Estimated by a model fitted to DFT

With ML-DFT-HSE06, we obtain for B at the Hf position next to a F interstitial defect in monoclinic hafnium oxide (remark: shallow levels aren't counted) an acceptor ionization energy (0/−) of 1.82 eV.
Calculations on F on O's site next to interstitial Ni in θ-Al2O3 (space group C2/m) with surrogate DFT-HSE06 (remark: shallow levels aren't counted) yield a charge-state transition level (+/−) referenced to the VBM of 5.74 eV.